Machine-learning estimates, not calculations

boron nitride (P6$_{3}$/mmc, hexagonal), interstitial Cr diffusion, hexagonal, doubly positive; estimated HSE; migration barrier 0.44 eV